Machine-learning estimates for real and hypothetical materials:

When amorphous silicon titanium oxide (Ti/(Si+Ti) = 0.04) is calculated with ML-r²SCAN (remark: a learned potential made the glass), the predicted gap with tail states is 4.4 eV.
When Cd₃P₅Pb₂ (R-3m, #166) is calculated with ML-r2SCAN+rVV10, the shear modulus is 23 GPa.
When Mg3ZnHg2O6 (P-421m) is calculated with ML-r2SCAN and r2SCAN+rVV10, the static permittivity is 9.
When (SeF₃)(BiF₄) (P6₃mc, #186) is calculated with ML-r2SCAN+rVV10, the bulk modulus is 26 GPa.
When the Al₀.₄₃₇₅Ga₀.₅₆₂₅As₀.₆₈₇₅P₀.₃₁₂₅/InₓAl₁₋ₓP (x = 0.25) interface (substrate: In₀.₂₅Al₀.₇₅P(001)) is calculated with ML-HSE06+SOC (remark: this method failed a lab check), the hole barrier from the first layer into the second is 0.6 eV.
When Ti₂V₅P₃O₂₃ (Pnnm, #58) is calculated with ML-r2SCAN+U (remark: without LO-TO splitting), the top optical phonon is 1167 cm-1.
When the (110) surface plane of Zn₂P₂O₇ (C2/m, #12) (from the bulk band edges) is calculated with ML-r²SCAN, the ionization energy is 7.7 eV.
We ran ML-r2SCAN with HSE06 band edges on Si(111) contacted by Lu₅Si₃, with H segregated at the interface (remark: this method failed a lab check) and found that its electron barrier is 0.2 eV.
We ran ML-HSE on K2Ca3Br8 (P21) and found that its predicted band gap is 5.9 eV.
When the (001) surface plane of Ti₅Ru₄Cu (P4/mmm, #123) is calculated with ML-GGA-PBEsol, the surface energy is 2.3 J/m2.
When the (010) surface plane of HgSc₆TiO₁₂ (P-1, #2) is calculated with ML-r²SCAN, the ionization energy is 6.4 eV.
When amorphous Sc85Cr15 oxynitride with 20% N is calculated with ML-r²SCAN (remark: a learned potential made the glass), the static dielectric constant is 22.
When ZnTi₄Se₈ (F-43m, #216) is calculated with ML-r²SCAN, the bulk modulus is 59 GPa.
We ran ML-r²SCAN on Pd3Pb on Si(110), with segregated Ir and found that its interface energy is -0.5 J/m².
When the (100) surface plane of YThF₇ (P2₁, #4) (from the bulk band edges) is calculated with ML-HSE, the ionization energy is 11.3 eV.
When LiRhO₂ (R-3m, #166) is calculated with ML-r²SCAN, the electronic permittivity is 6.5.
When amorphous Mo63Zr37 oxide is calculated with ML-r2SCAN+rVV10 (remark: a learned potential made the glass), the Young's modulus is 59 GPa.
We ran ML-r2SCAN+rVV10 with HSE06 band edges on Cmc21 Si2N2O(110) on I4/mmm KAgO(110) and found that its valence offset (film less substrate) is -0.3 eV.
When Mg4AlIn5Ga4Pd (P-6) is calculated with ML-r²SCAN, the plasma frequency is 6.0 eV.
When the (01-15) surface plane of Ba₂HgB₆O₁₂ (R-3, #148) is calculated with ML-r2SCAN+rVV10, the surface energy is 0.6 J/m2.
We ran ML-r2SCAN+rVV10 on melt-quenched amorphous Si₃₈.₃K₄.₇O₁₃.₁N₄₃.₉ (remark: a learned potential made the glass) and found that its formation energy is -1.4 eV/atom.
We ran ML-r2SCAN+rVV10 on Sr2ZnBiAs (P21/m) (remark: without LO-TO splitting) and found that its top optical phonon is 263 cm-1.
We ran ML-r²SCAN on one antimony and one tantalum atom with their lattice sites swapped in Li₄Ta₃SbO₁₂ (R3, #146) (charge: 0) and found that its energy to exchange two nearby atoms is 0.0 eV.
When one antimony and one tellurium atom with their lattice sites swapped in Sb₂Te₃ (Pnma, #62) (charge: 0) is calculated with ML-r2SCAN+rVV10, the energy to exchange two nearby atoms is 0.9 eV.